Zn2GaMoO5 (R3m); ML-r²SCAN+U; predicted direct band gap: 1.4 eV
BaPd₃AsP (Cmcm); ML-DFT (r2SCAN); abs. cross section per particle volume (small sphere in water, 400–700 nm): 19 μm²/μm³